monolayer h-BN on ZrSiS was studied in ML-r²SCAN+rVV10 with HSE06 band edges (remark: this method failed a lab check), where its barrier height ΦBn equals 3.70 eV.
Within an ML model of a dielectric-dependent hybrid with spin–orbit coupling, β-Al0.75Ga1.25O3/β-Al0.25In0.25Ga1.5O3 on β-Al0.5In0.25Ga1.25O3(−201) (remark: this method failed a lab check) is found to have a conduction band offset ΔEc (positive if lower in β-Al0.75Ga1.25O3) of -0.43 eV.
Within ML-r²SCAN+D3, amorphous As25Si11Te54Se10 (remark: a learned potential made the glass) is found to have an estimated Eg (without band tails) of 1.17 eV.
Within ML-r²SCAN+rVV10, Tl(0001) on Zr-ended CaZrO3(010) (orthorhombic perovskite structure) (remark: this method failed a lab check) is found to have a work of separation of 0.61 J/m².
the KAgSnTe2 (101) surface (space group Pnma, orthorhombic) was studied in ML-r²SCAN+rVV10, where its valence band maximum below the vacuum level equals 3.85 eV.
Within ML-r²SCAN, Cu4AuZn (space group P1, triclinic) is found to have an estimated VBM–CBM gap of 0.00 eV.
the Zn3Tl (10-11) surface (space group P63/mmc, hexagonal) was studied in ML-r²SCAN, where its vacuum work function equals 4.08 eV.
Rb2SrAs2O7 (space group C2/c, monoclinic) was studied in ML-r²SCAN (remark: without LO-TO splitting), where its highest-frequency Γ mode without LO–TO splitting equals 902 cm⁻¹.
Li9AlCo5Ge5O20 (space group Pc, monoclinic) was studied in ML-r²SCAN+U, where its modulus of rigidity equals 44.9 GPa.
Within ML-r²SCAN, Y2Ag2IrPt4 (space group P4/mbm) is found to have a plasma frequency ωp of 3.63 eV.
SrGeSiS4 (space group P-1, triclinic) was studied in ML-r²SCAN+rVV10, where its mh* equals 1.72 m0.
Within ML-HSE06 with spin–orbit coupling, the junction between Cd0.875Mg0.125Te and Cd0.5625Mg0.4375Te, coherently strained to (001)-oriented CdTe (remark: this method failed a lab check) is found to have a conduction band offset ΔEc (positive if lower in Cd0.875Mg0.125Te) of 0.30 eV.
Within ML-r²SCAN, the SrLu8Sc7O24 (201) surface (space group P-1, triclinic) is found to have a surface energy per unit area of 1.17 J/m².
K2LaSb4O12F (space group R-3, rhombohedral) was studied in ML-r²SCAN+rVV10, where its ΔHf equals -2.09 eV/atom.
V2O5 (space group Cc) was studied in ML-r²SCAN, where its modulus of rigidity equals 25.9 GPa.
Within ML-r²SCAN+U+rVV10, Pa2CuO4 (space group I41/a, tetragonal) is found to have a bulk modulus B0 of 155 GPa.
Cs2MgNiF6 (space group P4/mmm) was studied in ML-r²SCAN+U, where its modulus of rigidity equals 38.1 GPa.
Within ML-r²SCAN, RaIrAl4 (space group Pmma, orthorhombic) is found to have an intrinsic resistivity at 300 K of 32.1 uOhm cm.
RhTe2 (space group Pnnm) was studied in ML-r²SCAN+rVV10, where its ΔHf equals -0.44 eV/atom.
P16H13ClISO (space group P-1) was studied in ML-r²SCAN+rVV10, where its mh* equals 5.5 m0.
Rh(111)/TiN(001) was studied in ML-r²SCAN+rVV10 (remark: this method failed a lab check), where its work of separation equals 3.08 J/m².
Within ML-r²SCAN, HfC on Ge(111) is found to have a specific interfacial energy of 0.90 J/m².
Within ML-r²SCAN+rVV10 with HSE06 band edges, Fm-3m LiCl(100) on P21/c LaTaO4(001), fit 2 is found to have a valence band offset ΔEv (positive if lower in LaTaO4) of -0.28 eV.
Within ML-r²SCAN, Mn2B8Se (space group P4/mmm) is found to have a bulk modulus B0 of 128 GPa.
Cd24Ba7WO32 (space group Cm) was studied in ML-HSE06, where its estimated VBM–CBM gap equals 0.13 eV.
A neutral missing nitrogen atom in Sc4GeN3 (space group P63/mmc, hexagonal) (N-rich) was studied in ML-r²SCAN, where its ΔEf equals 4.74 eV.
Within ML-HSE06 with spin-orbit coupling where it matters, over all directions, Sm6HfMg3Ti2O18 (space group P21/c, monoclinic) is found to have an electron band mass of 4.2 m0.
Within ML-HSE06, the NiMnV2O7 (11-2) surface (space group C2, monoclinic) (from the bulk band edges) is found to have a valence band maximum below the vacuum level of 7.32 eV.
A neutral Pt vacancy in HfPt2Ge2 (space group I4/mmm) (Pt-rich) was studied in ML-r²SCAN, where its ΔEf equals 0.43 eV.
Within ML-r²SCAN+rVV10, P-4m2 InGaSb2(100) [zincblende (110)] on P-3m1 CaZn2As2(0001) (remark: this method failed a lab check) is found to have a work of separation of 0.56 J/m².
Within ML-r²SCAN on a learned potential's paths, oxygen vacancy migration in MgIn2O4 (space group R3m, rhombohedral) (ion charge: -2, path: the easiest) is found to have a migration barrier of 1.05 eV.
the K5AgO2Se (102) surface (space group P4/mmm, tetragonal) (from the bulk band edges) was studied in ML-r²SCAN, where its valence band maximum below the vacuum level equals 2.36 eV.